Estimates, from a fitted model

For each compound: ML-estimated Poisson's ratio; ML-estimated Debye temperature Θ_D [kelvin]
Cl6 K6 N2 O27: 0.30 253
F2: 0.27 157
Hg0.85Fe0.15: 0.39 101
Mo1 Ta1 V1: 0.37 326
Mo1 Sn2: 0.27 307
B4 Re1 Tb1: 0.19 616
Ge2 S1 V2 (Cmc21, no. 36): 0.23 407
Zn2CuSnSe4: 0.31 250
Ba0.42Ni4As9Sn3: 0.27 292
VSi3: 0.16 741
MnPt2: 0.31 296
H9WBr4N3 (Pnma): 0.29 193
Ge3 Rh5: 0.35 324
Mn0.96Fe0.04: 0.22 433
H9W0.6Mo0.4O4P3: 0.26 277
Ca0.3Sr0.7O: 0.23 467
Eu0.84K0.16Mn2As2: 0.24 243
TeCl6 (Pnma): 0.26 138
TiY2: 0.29 267
I2 O7: 0.21 275
Fe2 O7 Sr1 Y2: 0.30 485
Ba0.92Sn7.43Sb4.57Pd4: 0.31 225
SrFe2As1.8P0.2: 0.27 278
Ta4.29Nb0.71Si3: 0.25 406